Estimated by a model fitted to DFT

α-V3S(110)/hexagonal YCu5(11-21) stack by surrogate r2SCAN+rVV10 -> work of separation 2.74 J/m2
R3m NiS(10-11) on R-3m NaErS2(10-14) by surrogate r2SCAN+rVV10 (remark: this method failed a lab check: work of separation) -> work of separation 0.66 J/m2
rhombohedral Ni3Se2(10-11)/tetragonal NaMgAs(101) stack by surrogate r2SCAN+rVV10 (remark: this method failed a lab check: work of separation) -> work of separation 0.73 J/m2
hexagonal Sm(0001)/hexagonal AlN(10-10) stack by surrogate r2SCAN+rVV10 (remark: this method failed a lab check: work of separation) -> work of separation 2.4 J/m2
cubic Xe(110)/orthorhombic BeSiN2(100) stack by surrogate r2SCAN+rVV10 -> work of separation 0.21 J/m2
orthorhombic BaTiO3(010)/orthorhombic Sb2Se3(101) stack by surrogate r2SCAN+rVV10 -> work of separation 0.52 J/m2
cubic Cu3Au(111)/marcasite-type NiSb2(101) stack by surrogate r2SCAN+rVV10 -> work of separation 1.85 J/m2
fcc Cu(111)/monoclinic Sc2Si2O7(110) stack by surrogate r2SCAN+rVV10 (remark: this method failed a lab check: work of separation) -> work of separation 0.74 J/m2